# Approximate values from a learned model for known or invented materials (not first-principles results)

With ML-r2SCAN+rVV10, we obtain for a film of cubic ErSb (100) on tetragonal Ba<sub>2</sub>ZnN<sub>2</sub> (001) (remark: this method failed a lab check) an interfacial work of separation of 0.83 J/m^2. With ML-r2SCAN, we obtain for triclinic Zr<sub>10</sub>I<sub>7</sub>N<sub>8</sub>O<sub>4</sub>F in P-1 an average lattice thermal conductivity κ<sub>L</sub> at room temperature without isotope scattering (Boltzmann transport equation, r2SCAN) of 3.9 W m-1 K-1.